Estimates for ideal, clean interfaces

We ran surrogate r2SCAN+rVV10 on Fm-3m Al(110) on P-42m AgIn5Se8(001) (remark: this method failed a lab check: work of separation) and found that its work of separation is 0.73 J/m².
When a film of Fm-3m ThP (100) on R-3m Cs2O (0001) is calculated with surrogate r2SCAN+rVV10 (remark: this method failed a lab check: work of separation), the work of separation is 0.33 J/m².
When I4/m Ti5Te4(100) on I-42d CuGaS2(110) is calculated with surrogate r2SCAN+rVV10 (remark: this method failed a lab check: work of separation), the work of separation is 0.63 J/m².
We ran surrogate r2SCAN+rVV10 on a film of F-43m CdSe (100) on I4_1/amd ZrSiO4 (110) and found that its work of separation is 0.37 J/m².